ML estimates for real and hypothetical materials (not simulated directly)

1. PtInGe (space group #64): ML-r²SCAN B0 120 GPa
2. La3Rh/HfO2: ML-r²SCAN (remark: a learned potential made the glass) unrelaxed work of adhesion 2.99 J m⁻²
3. C2/m Ni3Sn4(100) on P63/mmc Ti(10-11): ML-r2SCAN+rVV10 (remark: this method failed a lab check) interfacial work of separation 3.99 J m⁻²
4. Si0.96875Ge0.03125/Si0.15625Ge0.84375 on Si0.71875Ge0.28125(001): ML-HSE06 + spin-orbit coupling (remark: this method failed a lab check) valence band offset (Si0.96875Ge0.03125 relative to Si0.15625Ge0.84375) -0.73 eV
5. EuTa2WS6 (space group Amm2): ML-HSE ion-clamped dielectric constant 10.2
6. glassy Mg23.5Ge17.7O58.8: ML-r²SCAN (remark: a learned potential made the glass) predicted bandgap energy with band tails included 3.54 eV
7. glassy yttrium-silicon-selenium (27 at.% Y, 39 at.% Si and 34 at.% Se): ML-r2SCAN with HSE06's shift (remark: a learned potential made the glass; this method failed a lab check) predicted optical gap E_opt from Tauc extrapolation 2.00 eV
8. amorphous Si46Ta35Au19 oxynitride with 30% N: ML-r2SCAN+rVV10 (remark: a learned potential made the glass) E_form -2.19 eV/atom
9. KCdSb (space group #129): ML-r²SCAN predicted Eg 0.09 eV
10. WIr3 contact on O-terminated diamond (100): ML-r2SCAN with HSE06 band edges (remark: this method failed a lab check) barrier height ΦBn 3.26 eV
11. glassy Sc15.1Si14.7Y9.9O47.7N12.7: an ML model of a learned potential density (d) 3.82 g/cm³
12. hexagonal K3Sb (0001) with a cubic CdTe (110) overlayer: ML-r2SCAN+rVV10 with HSE06 band edges valence band offset (CdTe relative to K3Sb) -1.08 eV
13. Y0.5Bi0.5GaO3/AgTaO3, strained to KTa0.75Sb0.25O3 (001): an ML model of a dielectric-dependent hybrid + spin-orbit coupling (remark: this method failed a lab check) conduction band offset (AgTaO3 relative to Y0.5Bi0.5GaO3) -1.11 eV
14. ScGa contact on BeTe (001): ML-r2SCAN with HSE06 band edges (remark: this method failed a lab check) barrier height ΦBn 1.42 eV
15. Al3Sc(111) on Hf-ended SrHfO3(010) (orthorhombic perovskite structure): ML-r2SCAN+rVV10 with HSE06 band edges barrier height ΦBn 1.88 eV
16. Pd6Zn2B (space group #225): ML-r²SCAN electron-phonon resistivity at 300 K 14.7 uOhm cm
17. Na3Ce2ErS6 (space group #223): ML-HSE (remark: 4f levels left out) predicted Eg 2.85 eV
18. amorphous Si79La16Ti5 oxide: ML-r²SCAN (remark: a learned potential made the glass) predicted bandgap energy with band tails included 3.84 eV
19. glassy antimony-boron-tellurium-selenium (7 at.% Sb, 14 at.% B, 26 at.% Te and 53 at.% Se): ML-r2SCAN+rVV10 (remark: a learned potential made the glass) modulus of elasticity 17.2 GPa
20. Tl2SrF4 (space group #64): ML-r2SCAN+U modulus of rigidity 10.9 GPa
21. Y on amorphous ZrO2: ML-r²SCAN (remark: a learned potential made the glass; this method failed a lab check) gate electrode EWF 3.58 eV
22. NaMg2GaTe4 (space group #7), neutral Ga vacancy, under gallium-rich conditions: ML-r2SCAN+rVV10 defect formation energy 3.34 eV
23. Ta3Bi on amorphous ZrO2: ML-r²SCAN (remark: a learned potential made the glass) unrelaxed work of adhesion 0.85 J m⁻²
24. AlAs0.6875Sb0.3125/In0.375Al0.5Ga0.125P on GaAs(001): ML-HSE06 + spin-orbit coupling (remark: this method failed a lab check) conduction band offset (In0.375Al0.5Ga0.125P relative to AlAs0.6875Sb0.3125) 0.02 eV